ML-r2SCAN+rVV10 gives a neutral Ta vacancy in TaNb2Te5 (space group P63/mmc) (Ta-rich) a formation energy E_f of 1.99 eV.
ML-r²SCAN gives v_{Gd}⁰ in GdNi₄As₂ (space group P4₂/mnm) (Gd-rich conditions) a formation energy E_f of 3.94 eV.
ML-r²SCAN predicts that a neutral N vacancy in Li2HfN2 (space group Ibca) (N-rich) has a formation energy E_f of 4.46 eV.
ML-r²SCAN gives v_{Nd}⁰ in NdCu₄Al₈ (space group I4/mmm) (Nd-rich conditions) a formation energy E_f of 2.81 eV.
ML-r2SCAN+rVV10 gives a neutral Bi vacancy in Rb3BiO3 (space group P213) (Bi-rich) a formation energy E_f of 4.94 eV.
ML-r²SCAN gives v_{O}⁰ in PbLa₂ZrO₇ (space group Imma) (O-rich conditions) a formation energy E_f of 2.38 eV.
ML-r²SCAN gives v_{B}⁰ in B₃Pt₁₃ (space group Amm2) (B-rich conditions) a formation energy E_f of 0.64 eV.
ML-r²SCAN predicts that v_{O}⁰ in SrCeO₃ (space group Pm-3m) (O-rich conditions) has a formation energy E_f of 4.84 eV.
ML-r²SCAN predicts that v_{Se}⁰ in Ba₃Ru₂Se₇ (space group I4/mmm) (Se-rich conditions) has a formation energy E_f of 1.16 eV.
ML-r2SCAN+rVV10 gives v_{Te}⁰ in ordered FeTe₀.₇₅Se₀.₂₅ (space group Cmm2) (Te-rich conditions) a formation energy E_f of 2.78 eV.
ML-r²SCAN gives v_{O}⁰ in Na₃YbSi₂O₇ (space group P6₃/m) (O-rich conditions) a formation energy E_f of 5.51 eV.
ML-r²SCAN gives v_{N}⁰ in Ta₂ZrN₂ (space group P-3m1) (N-rich conditions) a formation energy E_f of 3.12 eV.
ML-r²SCAN predicts that a neutral O vacancy in Ba6Th2UO9 (space group I-42m) (O-rich) has a formation energy E_f of 6.67 eV.
ML-r2SCAN+U predicts that v_{O}⁰ in Rb₂ZnCoO₄ (space group P2/c) (O-rich conditions) has a formation energy E_f of 1.84 eV.
ML-r²SCAN predicts that v_{Zr}⁰ in W₂Zr (space group P6₃mc) (Zr-rich conditions) has a formation energy E_f of 4.71 eV.
ML-r2SCAN+rVV10 predicts that a neutral S vacancy in TlAsS2 (space group Cc) (S-rich) has a formation energy E_f of 1.16 eV.